Surrogate-model predictions

Pd3S(111) on VB2(10-11) was studied in ML-predicted r²SCAN+rVV10, where its separation work equals 2.9 J/m^2. Imma BaAg2(011) on P6/mmm SrAg5(0001) was studied in ML-predicted r²SCAN+rVV10, where its separation work equals 1.4 J/m^2. Within ML-predicted r²SCAN+rVV10, Bi4Se3(0001) on CaHBr(001) (remark: this method failed a lab check: work of separation) is found to have a separation work of 0.2 J/m^2. Within ML-predicted r²SCAN+rVV10, BiOCl(001) on orthorhombic BaTiO3(100) is found to have a separation work of 0.6 J/m^2. Within ML-predicted r²SCAN+rVV10, Mg2Ge(111) on YI3(0001) is found to have a separation work of 0.3 J/m^2. Within ML-predicted r²SCAN+rVV10, TiW(100) [bcc (100)] on YB2(10-10) is found to have a separation work of 7.3 J/m^2. Within ML-predicted r²SCAN+rVV10, Cmcm ZrSi2(001) on Pnma Ni2Ge(100) is found to have a separation work of 3.2 J/m^2. Within ML-predicted r²SCAN+rVV10, Al(001) bonded to CoSi(110) (remark: this method has passed no lab check, and failed one on pairs that react) is found to have an ideal work of separation (W_sep) of 2.4 J/m^2. LiRhO2(0001) on Si(110) was studied in ML-predicted r²SCAN+rVV10, where its separation work equals 1 J/m^2. Within ML-predicted r²SCAN+rVV10, Pb(100) on Hf5Si3(10-10) is found to have a separation work of 2.2 J/m^2. KBr(100) on Y2GeO5(10-1) was studied in ML-predicted r²SCAN+rVV10, where its separation work equals 0.7 J/m^2. Within ML-predicted r²SCAN+rVV10, CaAg(111) on Tl2O(0001) (remark: this method failed a lab check: work of separation) is found to have a separation work of 0.8 J/m^2.